Output of a DFT surrogate:

Q: What does ML-r2SCAN give for amorphous Ta52Lu33Hf15 oxide (remark: a learned potential made the glass)?
A: The static relative permittivity is 17.

Task: estimate the ML-r2SCAN result for Sr₄GaGe₃ [Pmm2].
Answer: plasma energy ħω_p 2.2 eV